Estimates from a network trained on simulations

When triclinic Cl1 F1 H10 I2 O2 Se12 in No. 2 is calculated with ML-r2SCAN+rVV10 shifted to the HSE06 gap, the predicted onset above band gap is 0.107 eV.
We ran ML-r²SCAN on Mo4Co5As5 in I-4 and found that its birefringence is 0.024.
We ran ML-r²SCAN on LaReSiTePd3 in I-4m2 and found that its permittivity at 633 nm (ε1) is 3.7.
When In0.1875Ga0.8125As0.875P0.125/ZnS0.4375Te0.5625 on GaAs(001) is calculated with ML-HSE06 with spin–orbit coupling, the predicted second layer's gap is 1.96 eV.
We ran ML-r2SCAN+rVV10 and r2SCAN on PuCuO2 in P21/m and found that its electron Frohlich coupling is 2.03.
We ran ML-r²SCAN on hexagonal Hf3 Mo3 Sn1 Zn3 Zr2 in No. 189 and found that its interband ε2 (0.5 eV) is 67.
We ran ML-r²SCAN on rhombohedral Ba1 F1 Si1 in No. 166 and found that its highest polar longitudinal frequency is 399 cm-1.
We ran ML-r²SCAN on glassy CoNbAl (atomic ratio Co:Nb:Al = 48:42:10) (remark: a learned potential made the glass) and found that its mean coordination is 12.5.